Rough figures, taken from calculations and perturbed at random

When a C substitutional on O next to a F substitutional on O (CO–FO) in c-indium(III) oxide is calculated with approximate HSE, the E_bind for neutral pair from neutral constituents (energy cost of separating the pair) is -0.08 eV. We ran approximate HSE on a F substitutional on O next to a Be vacancy defect (FO–VBe) in wurtzite beryllium oxide [P63mc, hexagonal] and found that its (−/0) acceptor level above the valence band is 1.46 eV.